Estimated by a model fitted to DFT

| Formula | System | Method | Remark | Result |
|---|---|---|---|---|
| baddeleyite (ZrO2) | 1NN complex of the Be_Zr substitutional defect with a single Be atom replacing Zr | ML-HSE06 | shallow levels aren't counted | +1/0 level, VBM-referenced 0.52 eV |
| β-Si3N4 | Cr_i defect and Si substituting for N side by side | ML-predicted HSE06 | shallow levels aren't counted | +3/+2 level, VBM-referenced 0.8 eV |